Formula & Space group & Theory & Largest sphere-integrated spin magnetic moment [μB] \\
\hline
Bi3CrO7 & C2221 & ML-r2SCAN+U & 2.15 \\
Y2Zr3Ir2B4 & Fmmm & ML-r2SCAN & 0.19 \\
tetragonal MnPt$_{12}$In$_3$ & P4/mmm & ML-r2SCAN & 3.99 \\
orthorhombic Zr$_2$CoRu$_3$Rh$_8$ & Fmm2 & ML-r2SCAN & 2.12 \\